Estimated by a model fitted to DFT

When I4/m Nb5Se4(110) on Pm-3m PrCd(100) is calculated with ML-r²SCAN+rVV10, the work of separation (WoS) is 1.75 J/m². When the Sc5Si3(0001)/Pt3Ge2(101) interface is calculated with ML-r²SCAN+rVV10, the work of separation (WoS) is 3.67 J/m². When the osmium(10-11)/ScPd3(100) interface is calculated with ML-r²SCAN+rVV10, the work of separation (WoS) is 4.55 J/m². When the boron phosphide (110)/cadmium telluride (100) interface is calculated with ML-r²SCAN+rVV10, the work of separation (WoS) is 0.39 J/m². We ran ML-r²SCAN+rVV10 on R3m GeTe(11-20) on Pm-3m CsAu(110) and found that its work of separation (WoS) is 0.63 J/m². When the barium zincate (01-12)/cadmium germanium arsenide (101) interface is calculated with ML-r²SCAN+rVV10, the work of separation (WoS) is 0.78 J/m². When the calcium orthostannate (010)/calcium scandate (100) interface is calculated with ML-r²SCAN+rVV10, the work of separation (WoS) is 1.81 J/m². We ran ML-r²SCAN+rVV10 on the platinum monogermanide (001)/SrTiN2(001) interface (remark: this method failed a lab check: work of separation) and found that its work of separation (WoS) is 1.42 J/m².